# ML estimates for real and hypothetical materials

## Zr3Ga2 on 4H-SiC(000-1)
ML-r2SCAN with HSE06 band edges results
remark: this method failed a lab check
n-SBH: 1.37 eV

## TaB2/Si (001) Schottky contact, with Ge segregation
ML-r2SCAN with HSE06 band edges results
remark: this method failed a lab check
n-SBH: 0.43 eV

## ZrNi2Si2/3C-SiC (110) Schottky contact
ML-r2SCAN with HSE06 band edges results
remark: this method failed a lab check
n-SBH: 0.63 eV

## LuB2/CdSe (000-1) Schottky contact
ML-r2SCAN with HSE06 band edges results
remark: this method failed a lab check
n-SBH: -0.10 eV

## MgAg/GaP (001) Schottky contact
ML-r2SCAN with HSE06 band edges results
remark: this method failed a lab check
n-SBH: 1.13 eV

## YCu2/3C-SiC (001) Schottky contact
ML-r2SCAN with HSE06 band edges results
remark: this method failed a lab check
n-SBH: 0.48 eV

## NbRh3/AlGaSb2 (001) Schottky contact
ML-r2SCAN with HSE06 band edges results
remark: this method failed a lab check
n-SBH: 0.59 eV

## ScZn/Ge (001) Schottky contact
ML-r2SCAN with HSE06 band edges results
remark: this method failed a lab check
n-SBH: 0.28 eV